Estimates, from a fitted model

# ML-estimated bulk modulus K [gigapascals]
Ba2P3YbO7 58
MgPdO2 152
H4Si 3.52
CsCa2Mo2O10H3 37.1
potassium cobalt oxide (K2CoO2) 36.9
Na3P0.9As0.1 26.4
Nd4Sm2S2O15 125
LaLi2P0.1Si1.9 59
tetragonal aluminum beryllium sulfide (Al2BeS4) (I-4) 73
Ir0.9Re0.1 intermetallic 353
Ca0.99Fe0.01O 116
Pnma NdFeS3 80
RbCr(GeO3)2 92
cubic CuCrFeGa intermetallic (Im-3m) 141
Al2Te3As4 29.8
cesium nickel sulfide (Cs3NiS2) 18.1
TeH3N5 12.5
Rb3B6BrO13 40.5
sodium chromium indium oxide (NaCr4InO8) 179
KHo(SiO3)2 71
lithium zinc fluoride (LiZnF3) 79
scandium carbide (Sc3C) 78
titanium samarium oxide (TiSm2O5) 137
EuOs2 169